Predictions of a model fitted to DFT for real and hypothetical materials (not first-principles results):

With ML-r2SCAN+rVV10, we obtain for C26H30N4S4 (P-1) an electron effective mass of 4.6 m0. Calculations on C10H2Ag4O8 (R-3m) with ML-r2SCAN+rVV10 yield an electron effective mass of 2.50 m0. Calculations on MgSi2B2O8 (P-1) with ML-r2SCAN+rVV10 yield an electron effective mass of 0.56 m0. Calculations on BaFeSnF6 (P42nm) with ML-r2SCAN+U yield an electron effective mass of 1.28 m0. Calculations on Sr3Sn2S4I2O18 (C2/m) with ML-r2SCAN+rVV10 yield an electron effective mass of 1.14 m0. Calculations on K2Ba4NbVS12 (P-3m1) with ML-DFT-r2SCAN yield an electron effective mass of 2.9 m0. Calculations on Sr3Y3N5 (P-1) with ML-DFT-r2SCAN yield an electron effective mass of 0.34 m0. Calculations on Sb2TeS2 (Pnma) with ML-r2SCAN+rVV10, without spin-orbit coupling, over all directions yield an electron effective mass of 0.29 m0. With ML-r2SCAN+rVV10, we obtain for Cs6Hf4Cl9F9 (R3) an electron effective mass of 9.4 m0. With ML-r2SCAN+rVV10, we obtain for ordered Ba0.5Ca0.5S (Cmce) an electron effective mass of 0.51 m0. Calculations on KNa2NiO2 (I4/mmm) with ML-DFT-r2SCAN yield an electron effective mass of 16.6 m0. With ML-DFT-r2SCAN, we obtain for Ca4Ge3C3O16 (P-1) an electron effective mass of 0.64 m0.